Estimated by a model fitted to DFT

| Crystal | System | Theory | Binding energy Eb ((Be_Hf–S_O)[2+] from Be_Hf[2−] + S_O[4+], positive means attraction) [eV] |
|---|---|---|---|
| baddeleyite-type HfO2 | Be_Hf-S_O associate | ML-HSE06 | 5.31 |